Estimates, from a fitted model

# ML-estimated band gap [eV]; ML-estimated bulk modulus [GPa]; ML-estimated temperature of fusion [kelvin]
La3.36Nb2Bi0.64O11 | 3.4 120 1921
GdSClO3 | 5.5 49 1134
NaBeIn8As7P2 | 0.74 58 1170
ZnIn4P4S | 1.6 68 1364
VSi2S2N2 | 2.0 74 1731
RbNa2As | 0.78 22 907
GeSb4Te6.9Se0.1 | 0.38 36 796
CuIn0.7Ga0.3S2 (I-42d) | 1.7 74 1347
Tl0.78In0.08Ga0.92Se2 (I-42d) | 2.0 28 972
RbTaSnSe5 | 1.2 19 1057
La0.032Al0.608In0.13Ga0.23N | 4.0 180 2113
Nd1.2Pr0.8HfS5 | 1.5 80 1862
Gd4Zr(TeO)4 | 0.8 57 1930
Sn0.83Ge0.17S (Pnma) | 1.3 35 962
RbGd(SeO3)2 | 4.8 35 1122
CaGaAlSe4 | 3.2 37 1278
Zn3Bi2(PS4)4 | 2.1 28 987
CsLiCrO4 | 2.7 24 1005
SbI5 | 1.5 9 424
cubic CsTaO3 | 3.4 150 1944
TaAgSe1.8Sb0.2O7 | 3.4 46 1074
LiBi5I2O10 | 2.7 58 1147
Li3P11 | 1.5 31 899
Bi2Si0.21Ge0.79O5 | 3.4 79 1292
Ba4Al4SnSe12 | 2.4 31 1331
Mg0.05Zn0.95Se | 2.7 63 1665
SrRb2SiSe4 (I-42m) | 3.2 22 1188
F6Pb4Se | 3.0 40 936
Ca3Cr0.8Ti0.2N3H0.22 (P63/m) | 1.3 90 1743
Y4InSbS9 | 2.0 63 1462
Ir2Ge3Se3 | 0.74 130 1517
CsB(SnTe3)2 | 1.1 16 807